formula; space group; theory; r2SCAN gap with the coupling [eV]
CsAg3I4; C2/m; ML-r²SCAN + spin-orbit coupling; 2.21
Hf2Rh2BiSb; Pm, monoclinic; ML-r²SCAN + spin-orbit coupling; 0.88
H27C30S5Br5N10; P-1, triclinic; ML-r²SCAN + spin-orbit coupling; 2.13
ordered Ga0.2Al0.8N; Imm2, orthorhombic; ML-r²SCAN + spin-orbit coupling; 4.09
Rb2ZnGe8B2Se21; Pm, monoclinic; ML-r²SCAN + spin-orbit coupling; 1.75
Na2CeAg2Se4; C2/m, monoclinic; ML-r²SCAN + spin-orbit coupling; 0.34
Bi(PF6)F2; Amm2, orthorhombic; ML-r²SCAN + spin-orbit coupling; 5.06
GeCl2F10; P2_1/c, monoclinic; ML-r²SCAN + spin-orbit coupling; 3.75